Estimates for ideal, clean interfaces

SrTl(110) deposited on In(110) by ML-r2SCAN+rVV10 -> interface separation energy 1.3 J/m²
VB<sub>2</sub>(10-11) deposited on ScAlO<sub>3</sub>(100) by ML-r2SCAN+rVV10 (remark: this method failed a lab check: work of separation) -> interface separation energy 1.2 J/m²
P63/mmc Zr3Al3C5(0001) on P63/mmc Pt2B(10-10) by ML-r2SCAN+rVV10 -> interface separation energy 3.4 J/m²
Pm-3m ScRh3(100) on C2/m As2Te3(100) by ML-r2SCAN+rVV10 (remark: this method failed a lab check: work of separation) -> interface separation energy 3.3 J/m²
SrHfO<sub>3</sub>(001) deposited on BeS(110) by ML-r2SCAN+rVV10 -> interface separation energy 1.8 J/m²
I4/mcm Mo2B(001) on Pm-3m PaIr3(110) by ML-r2SCAN+rVV10 -> interface separation energy 5.4 J/m²
P63/mmc V2AlC(0001) on I-42m Zr3GeO8(101) by ML-r2SCAN+rVV10 (remark: this method failed a lab check: work of separation) -> interface separation energy 2.9 J/m²
MgCu<sub>2</sub>(111) deposited on LaMg(111) by ML-r2SCAN+rVV10 -> interface separation energy 2.5 J/m²
Ag(111) deposited on MnPt(110) by ML-r2SCAN+rVV10 -> interface separation energy 2.6 J/m²
Pm-3m TmMg(110) on C2/c Ta6S(10-1) by ML-r2SCAN+rVV10 -> interface separation energy 2.8 J/m²
Pb(111) deposited on NiSi<sub>2</sub>(110) by ML-r2SCAN+rVV10 -> interface separation energy 1.3 J/m²
interface between Ca(111) and Ta<sub>2</sub>C(01−12) by ML-r2SCAN+rVV10 (remark: this method has passed no lab check, and failed one on pairs that react) -> work of interfacial separation per unit area 2.2 J/m²